Machine-learning estimates, not calculations

According to ML-predicted HSE06, Ni on Al's site next to interstitial Na in wurtzite AlN (space group P63mc) has a pairing energy for neutral defects (> 0 is attractive) of 5.04 eV.

According to ML-estimated HSE06, the ($\mathrm{Ag_{Al}}$–$\mathrm{N_{O}}$) defect complex in theta-Al$_{2}$O$_{3}$ has a pairing energy for Fermi energy at the conduction band edge (> 0 is attractive) of -1.3 eV.

According to ML-estimated HSE06, the ($\mathrm{B_{Ga}}$–$\mathrm{N_{i}}$) defect complex in GaAs has a pairing energy for $\mathrm{B_{Ga}}^{0}$ + $\mathrm{N_{i}}^{1-}$ -> ($\mathrm{B_{Ga}}$-$\mathrm{N_{i}}$)$^{1-}$ (> 0 is attractive) of 0.72 eV.

According to ML-HSE06, the ($\mathrm{F_{N}}$–$\mathrm{v_{N}}$) defect complex in GaN has a pairing energy for $\mathrm{F_{N}}^{0}$ + $\mathrm{v_{N}}^{1+}$ -> ($\mathrm{F_{N}}$-$\mathrm{v_{N}}$)$^{1+}$ (> 0 is attractive) of 0.74 eV.